melt-quenched amorphous Hf$_{25.7}$Ta$_{9.2}$La$_{1.8}$O$_{36.1}$N$_{27.2}$; ML-r²SCAN+rVV10 (remark: a learned potential made the glass); elastic modulus (E): 154 GPa
melt-quenched amorphous Si$_{0.944}$N$_{0.056}$:H (10 at.% H, density 2.195 g/cm³); ML-r²SCAN+rVV10 (remark: a learned potential made the glass); elastic modulus (E): 102 GPa
melt-quenched amorphous Nb$_{15.9}$Ta$_{9.3}$La$_{4.8}$O$_{70.1}$; ML-r²SCAN+rVV10 (remark: a learned potential made the glass); elastic modulus (E): 74 GPa
amorphous As81In19 oxide; ML-r²SCAN+rVV10 (remark: a learned potential made the glass); elastic modulus (E): 51 GPa